Surrogate-model predictions

1. Mo-ended Mo3Si(001) (A15 structure)/Co(0001) interface: ML-r2SCAN+rVV10 (remark: this method has passed no lab check, and failed one on pairs that react) work of separation 3.86 J/m^2
2. I4/mmm WSi2(001) covered by Fm-3m ZrN(100): ML-r2SCAN+rVV10 work of separation 3.15 J/m^2